# Predictions of a model fitted to DFT for real and hypothetical materials (not first-principles results)

Calculations on CuNiMg4La2 (#38) with ML-DFT (r2SCAN) yield a plasmonic quality −ε1/ε2 at 633 nm of 0.4.
With ML-DFT (r2SCAN), we obtain for Pd2S3 (C2/m) a plasmonic quality −ε1/ε2 at 633 nm of 0.1.
Calculations on AlCuPtIr (#47) with ML-DFT (r2SCAN) yield a plasmonic quality −ε1/ε2 at 633 nm of 0.1.
Calculations on In2Pd4RuMg (#123) with ML-DFT (r2SCAN) yield a plasmonic quality −ε1/ε2 at 633 nm of 0.2.
Calculations on Au16Ag3Fe6Al3Ba (#42) with ML-DFT (r2SCAN) yield a plasmonic quality −ε1/ε2 at 633 nm of 0.5.
Calculations on ScMg8In6 (R-3) with ML-DFT (r2SCAN) yield a plasmonic quality −ε1/ε2 at 633 nm of 0.7.
Calculations on Ag2Mg7Sr3 (#187) with ML-DFT (r2SCAN) yield a plasmonic quality −ε1/ε2 at 633 nm of 1.9.
Calculations on Bi8Au3Ni (#148) with ML-r²SCAN+rVV10 yield a plasmonic quality −ε1/ε2 at 633 nm of 0.5.
Calculations on Ga4CuSr (#63) with ML-DFT (r2SCAN) yield a plasmonic quality −ε1/ε2 at 633 nm of 0.8.
Calculations on Cu2Si3Ge3P2Ir2 (Cmmm) with ML-DFT (r2SCAN) yield a plasmonic quality −ε1/ε2 at 633 nm of 0.0.
With ML-DFT (r2SCAN), we obtain for TiPt8Zn2 (#12) a plasmonic quality −ε1/ε2 at 633 nm of 0.1.
Calculations on Zn3Ca4Si (#25) with ML-DFT (r2SCAN) yield a plasmonic quality −ε1/ε2 at 633 nm of 0.6.
With ML-DFT (r2SCAN), we obtain for LaAgGa2Al (Imm2) a plasmonic quality −ε1/ε2 at 633 nm of 0.1.
With ML-r²SCAN+rVV10, we obtain for Y3BaS4 (#221) a plasmonic quality −ε1/ε2 at 633 nm of 2.7.
Calculations on Sn5Ba (#191) with ML-DFT (r2SCAN) yield a plasmonic quality −ε1/ε2 at 633 nm of 0.6.
Calculations on Fe5Nb6Ta (#65) with ML-DFT (r2SCAN) yield a plasmonic quality −ε1/ε2 at 633 nm of 0.1.